Surrogate-model predictions

| compound | method | remark | separation work [J/m²] |
|---|---|---|---|
| cubic Mo$_3$Si(100)/orthorhombic Sc$_2$Te$_3$(001) | ML-predicted r2SCAN+rVV10 | this method failed a lab check: work of separation | 1.7 |
| monoclinic CoGe(100)/rhombohedral NaHF$_2$(11$\bar{2}$0) | ML-predicted r2SCAN+rVV10 | this method failed a lab check: work of separation | 0.4 |
| cubic KMgH$_3$(100)/cubic KZnF$_3$(100) | ML-predicted r2SCAN+rVV10 | - | 1.1 |
| Pnnm RuP2(101) on F-43m AlAs(110) | ML-predicted r2SCAN+rVV10 | - | 1.6 |